Approximate values from a learned model for real and hypothetical materials (not first-principles results)

ML-G0W0 with spin-orbit coupling run on CaY2TiSe6 in Fdd2 finished: predicted band-gap energy = 1.73 eV
ML-HSE06 run on Sr3La3Mn3Cu7Hg2O26 in P-1 finished: predicted band-gap energy = 0.06 eV
ML-HSE06 run on orthorhombic TiOs2F11 in Ibam finished: predicted band-gap energy = 0.83 eV
ML-HSE06 run on orthorhombic SrCuScSe3 in Cmcm finished: predicted band-gap energy = 1.52 eV
ML-HSE06 run on triclinic BeMo2O4 in P-1 finished: predicted band-gap energy = 1.20 eV
ML-HSE06 run on Ni3MnTe4 in P-3m1 finished: predicted band-gap energy = 0.00 eV
ML-HSE06 run on orthorhombic RaAl4O7 in Pnma finished: predicted band-gap energy = 5.80 eV
ML-HSE06 run on triclinic Ge2WF8 in P-1 finished: predicted band-gap energy = 2.36 eV